At the ML-r²SCAN+rVV10 level, the monoclinic Nb₂Se (100)/cubic LuS (100) interface (remark: this method failed a lab check) shows an ideal work of separation of 1.36 J m⁻².
According to ML-r²SCAN+rVV10, I4/mcm Ni2B(110) on P-62m Pt2Ga(0001) (remark: this method failed a lab check) has an ideal work of separation of 3.97 J m⁻².
According to ML-r²SCAN+rVV10, Fm-3m Au(111) on P6/mmm CoSn(0001) (remark: this method failed a lab check) has an ideal work of separation of 2.88 J m⁻².
According to ML-r²SCAN+rVV10, the cubic KCl (110)/tetragonal BaWO₄ (001) interface (remark: this method failed a lab check) has an ideal work of separation of 0.47 J m⁻².
According to ML-r²SCAN+rVV10, the tetragonal CuGaS₂ (101)/orthorhombic CaZrO₃ (100) interface (remark: this method failed a lab check) has an ideal work of separation of 1.00 J m⁻².
According to ML-r²SCAN+rVV10, the B1 ErAs (100)/tetragonal PdS (101) interface (remark: this method failed a lab check) has an ideal work of separation of 1.43 J m⁻².
At the ML-r²SCAN+rVV10 level, the ζ-Fe2N-type W₂C (010)/hexagonal LaBr₃ (10-10) interface (remark: this method failed a lab check) shows an ideal work of separation of 0.83 J m⁻².
According to ML-r²SCAN+rVV10, Pnma Ca2SiO4(100) on Pnma Cd2GeAs4(001) (remark: this method failed a lab check) has an ideal work of separation of 0.56 J m⁻².
According to ML-r²SCAN+rVV10, the t-HfO₂ (101)/cubic BaZrO₃ (100) interface, coincidence cell 3 (remark: this method failed a lab check) has an ideal work of separation of 1.63 J m⁻².
At the ML-r²SCAN+rVV10 level, the hexagonal LiPd (10-11)/cubic OsSi (100) interface (remark: this method failed a lab check) shows an ideal work of separation of 3.20 J m⁻².
At the ML-r²SCAN+rVV10 level, the hexagonal GaN (10-10)/antifluorite Ir₂P (100) interface (remark: this method failed a lab check) shows an ideal work of separation of 3.33 J m⁻².
At the ML-r²SCAN+rVV10 level, the tetragonal Ca₂ZnN₂ (001)/tetragonal Ba₄As₂O (001) interface (remark: this method failed a lab check) shows an ideal work of separation of 0.71 J m⁻².
At the ML-r²SCAN+rVV10 level, the Fe2P-type Pd₂Si (10-10)/rhombohedral LaCuO₂ (01-12) interface (remark: this method failed a lab check) shows an ideal work of separation of 1.45 J m⁻².
At the ML-r²SCAN+rVV10 level, the CaCu5-type ThIr₅ (0001)/monoclinic Te₂O₅ (100) interface (remark: this method failed a lab check) shows an ideal work of separation of 2.83 J m⁻².
At the ML-r²SCAN+rVV10 level, the CuAu-I-type MnPt (110)/hexagonal MoTe₂ (0001) interface, coincidence cell 2 (remark: this method failed a lab check) shows an ideal work of separation of 1.16 J m⁻².
At the ML-r²SCAN+rVV10 level, the cementite-type Cr₃C (010)/cubic GaAs (100) interface (remark: this method failed a lab check) shows an ideal work of separation of 3.77 J m⁻².